Machine-learning estimates, not calculations

crystal & functional & remark & work of separation [J/m²] \\
\hline
cubic iron(110)/cubic lithium sulfide (111) & surrogate r²SCAN+rVV10 & this method failed a lab check: work of separation & 0.67 \\
CsCl-type LiTl(100)/B2 HoRh(111) & surrogate r²SCAN+rVV10 & - & 2.22 \\
orthorhombic Ba2ZnSb2(010)/tetragonal hafnium oxide (001) & surrogate r²SCAN+rVV10 & - & 0.85 \\
P3121 BiPO4(10-10) on P43212 Y2Ge2O7(100) & surrogate r²SCAN+rVV10 & - & 1.32 \\